Wherever a method is named below, the value is a machine-learned estimate of what it would give, not a calculation or measurement. Some random noise has been added.

Going by surrogate r2SCAN, the relaxed separation work (lower of the values for leaving the impurity on the film or on the substrate) for the Ir(111)/Pt-terminated delafossite-type PtCoO2(0001) stack with H at an areal density of 10.4 nm^-2 between the layers (remark: not checked against measurements) should be 2.6 J m⁻².
For Mn at an interstitial site at the interface of Ge(111) with an overlayer of Zr2Si (remark: an idealized interface), surrogate r2SCAN gives the segregation energy as -2.92 eV.
This section concerns Be on W's site next to H on Se's site in 2H-WSe2 (P63/mmc), whose E_b for neutral pair from neutral constituents (> 0 is attractive) in surrogate HSE06 is 1.1 eV.
With the surrogate HSE06 functional, the binding energy (> 0 is attractive) for neutral defects for interstitial Au next to interstitial Hf in α-quartz SiO2 (P3221) works out to 3.73 eV.
At the surrogate r2SCAN level, the interfacial segregation energy for the Au_i defect located at the Si(100)/HfNi2Si2 boundary (remark: an idealized interface) is -2.0 eV.
In this work, the interstitial detachment energy (cost of moving the added interstitial far from the cluster, all species neutral) for the defect in silicon-I made by adding an extra Na atom between lattice sites to a vacancy decorated with four Te on adjacent substitutional sites at the surrogate HSE06 level is 0.5 eV.
Surrogate HSE06 puts the binding energy (positive if they attract) (between neutral defects) for Cu on Si's site next to interstitial N in zinc-blende SiGe (F-43m, an ordered alloy) at about 1.1 eV.
Q: What is the surrogate r2SCAN best-site segregation energy for the Rh (fcc)/Si(111) interface with Sn substituting for Si (remark: an idealized interface)? A: -0.2 eV.
